Approximate values: calculated results with some random noise added.

Note on the nitrogen-tin pair (N_O–Sn_In) in InGaZnO4 (indium gallium zinc oxide) (P2/m, No. 10, an ordered alloy): pairing energy (energy released on pairing) for (N_O–Sn_In)[+] formed from N_O[0] + Sn_In[+] with approximate DFT-HSE06 is -0.6 eV.
For a system consisting of the zinc-vacancy pair (Zn_Ga–V_Ga) in GaAs (gallium monoarsenide) (remark: Zn_Ga–v_Ga can rearrange into a lower defect; v_Ga can rearrange into a lower defect), the approximate DFT-HSE06 pairing energy (energy released on pairing) for n-type limit, EF = Ec is about -0.87 eV.
Our approximate DFT-HSE06 estimate of the pairing energy (energy released on pairing) for EF = Ev + Eg/2 for the magnesium-silicon pair (Mg_B–Si_B) in h-boron nitride (P6_3/mmc, No. 194) is 1.57 eV.
When the nitrogen-vacancy pair (N_O–V_O) in cubic yttrium(III) oxide is treated with approximate DFT-HSE06, the pairing energy (energy released on pairing) for (N_O–V_O)[0] formed from N_O[−] + V_O[+] is 0.19 eV.
In this work, the pairing energy (energy released on pairing) for n-type limit, EF = Ec for the potassium-vacancy pair (K_Sn–V_O) in alpha-tin(II) oxide at the approximate DFT-HSE06 level is -0.2 eV.
